Estimates for ideal, clean interfaces

zirconium dodecaboride (111) [Fm-3m] deposited on Ti2AlN(0001) [P6_3/mmc]
functional: ML-r²SCAN+rVV10
work of separation: 8.42 J/m²

P63/mmc RhTe(10-11) on I4/mmm Bi2O2Te(101)
functional: ML-r²SCAN+rVV10
remark: this method failed a lab check: work of separation
work of separation: 1.42 J/m²